Estimates for ideal, clean interfaces

Within ML-estimated r2SCAN+rVV10, tetragonal ZrO₂(001) on top of Xe(110) is found to have a separation work of 0.17 J/m2. CoPt(001) on top of Tc(0001) was studied in ML-estimated r2SCAN+rVV10, where its separation work equals 4.91 J/m2. Within ML-estimated r2SCAN+rVV10, LaCd(110) on top of CuAu₃(110) is found to have a separation work of 3.27 J/m2. P6/mmm BaAg5(11-21) on Fm-3m K2Se(110) was studied in ML-estimated r2SCAN+rVV10 (remark: this method failed a lab check: work of separation), where its separation work equals 0.68 J/m2. ScSi(001) on top of K(110) was studied in ML-estimated r2SCAN+rVV10, where its separation work equals 0.72 J/m2. Ru(101̄0) on top of MgAl₂C₂(101̄1) was studied in ML-estimated r2SCAN+rVV10 (remark: this method failed a lab check: work of separation), where its separation work equals 2.69 J/m2. Within ML-estimated r2SCAN+rVV10, MoSi₂(101) on top of YSi(010) is found to have a separation work of 2.82 J/m2. Mo₃Te₄(011̄2) on top of rhombohedral GeTe(112̄0) was studied in ML-estimated r2SCAN+rVV10 (remark: this method failed a lab check: work of separation), where its separation work equals 0.51 J/m2. Ta₂C(0001) on top of NbBO₄(100) was studied in ML-estimated r2SCAN+rVV10 (remark: this method failed a lab check: work of separation), where its separation work equals 2.82 J/m2. Within ML-estimated r2SCAN+rVV10, IrGe₄(101̄1) on top of Cu₃AsS₄(110) (remark: this method failed a lab check: work of separation) is found to have a separation work of 0.98 J/m2. Within ML-estimated r2SCAN+rVV10, Bi₂O₂Se(103) on top of BaSnO₃(110) is found to have a separation work of 1.04 J/m2. I41md TaP(101) on I-42m Cu2HgGeS4(103) was studied in ML-estimated r2SCAN+rVV10 (remark: this method failed a lab check: work of separation), where its separation work equals 1.92 J/m2. Within ML-estimated r2SCAN+rVV10, fcc Co(110) on top of ScN(100) (remark: this method failed a lab check: work of separation) is found to have a separation work of 1.7 J/m2. HfIr₃(100) on top of Pd₃Te₂(010) was studied in ML-estimated r2SCAN+rVV10, where its separation work equals 3.63 J/m2. P63/mmc Nb2GaC(0001) on Pnma IrSi(101) was studied in ML-estimated r2SCAN+rVV10, where its separation work equals 4.72 J/m2. Within ML-estimated r2SCAN+rVV10, P63mc ZnS(10-10) [4H polytype] on Pm-3m KMgF3(100) is found to have a separation work of 0.44 J/m2. P42/mnm MoO2(100) on P4/mbm Hf3Si2(100) was studied in ML-estimated r2SCAN+rVV10, where its separation work equals 2.88 J/m2. Within ML-estimated r2SCAN+rVV10, B₆O(011̄2) on top of cubic PbTiO₃(110) is found to have a separation work of 2.74 J/m2. Within ML-estimated r2SCAN+rVV10, Pnma Ir3Si4(100) on I-42d MgGeAs2(100) (remark: this method failed a lab check: work of separation) is found to have a separation work of 2.13 J/m2. IrO₂(101) on top of ZrIr₃(100) was studied in ML-estimated r2SCAN+rVV10, where its separation work equals 4.37 J/m2. Within ML-estimated r2SCAN+rVV10, Ti₂N(110) on top of K(110) is found to have a separation work of 0.85 J/m2. Within ML-estimated r2SCAN+rVV10, Ba₂CaWO₆(112) on top of SrHfO₃(001) is found to have a separation work of 3 J/m2. Within ML-estimated r2SCAN+rVV10, Ir₂Si(010) on top of Nb₃Ge(100) is found to have a separation work of 4.52 J/m2. P-3m1 Ag2BaS2(0001) on Pnma Sn2S3(001) was studied in ML-estimated r2SCAN+rVV10, where its separation work equals 0.42 J/m2.